Estimates, from a fitted model

For each compound: ML-estimated ΔH_f [eV per atom]; ML-estimated incompressibility [GPa]; ML-estimated Debye temperature [kelvin]; ML-estimated melting point T_m [kelvins]; ML-estimated mean atomic volume [Å^3]
Br3La2 -1.91 27 169 1226 33.4
CeBrO -3.29 53 254 1798 21.3
Rb2CaCd2HBr7 -1.52 16 136 677 31.3
Tl3SbSe3 -0.35 19 107 624 29.5
SrZr2Cl10 -2.25 15 182 742 28.4
PtZr2HoNO6 -2.77 170 397 2007 12.32
CoFe2VZrSi2 -0.59 190 525 1735 12.99
SrCe0.98Y0.02O2.975 -3.53 110 404 2212 15.70
V4Mn -0.11 170 427 1787 13.27
CrPrSiO5 -3.16 160 561 2188 11.55
AgGdCs2Cl6 -2.17 26 165 955 30.9
TiMn -0.27 130 434 1671 14.03
As3Ge4 -0.04 49 298 733 21.6
CaO2 -2.26 110 556 1671 12.15
Cd5Cl11Rb -1.46 20 170 804 26.3
Co3SbPd2 [No. 194] -0.15 150 299 1338 14.25